Surrogate-model predictions for materials that may not exist (not first-principles results)

According to ML-DFT (r2SCAN), orthorhombic ScPt5 (#65) has an ε_2 at 0.75 eV excluding the intraband (Drude) term of 59.
According to ML-hybrid DFT (HSE06), a vacancy on the Ag sublattice in monoclinic ScAg4SbSe3S3 (#8) (remark: further charges may be stable) has an acceptor level (-1/0) below E_c of 1.1 eV.
According to ML-r²SCAN with HSE06 band edges, substitutional Cl on the O site in orthorhombic Sr2Al2O5 (#46) (in the growth that favours it most) (remark: further charges may be stable) has a defect formation energy ΔH_D,q (q = +1, E_F = E_V) of -0.4 eV.
According to ML-DFT (r2SCAN), monoclinic Sc4Sn2Si (#12) has a predicted band-gap energy (incl. SOC) of 0.0 eV.
According to ML-r²SCAN shifted to the HSE06 gap, triclinic Er2CuGe4O12 (#2) has a birefringence at 589 nm of 0.07.
According to ML-DFT (r2SCAN), orthorhombic TaW2Si6 (#21) has a density of states at the Fermi level of 0.23 per eV per atom.
At the ML-DFT (r2SCAN) level, tetragonal ZnPt12Al3 (#123) shows an E_coh of 5.7 eV atom⁻¹.
At the ML-r²SCAN+rVV10 level, Ba3Se2S (P-3m1) shows a net spin moment of 0.00 μ_B/atom.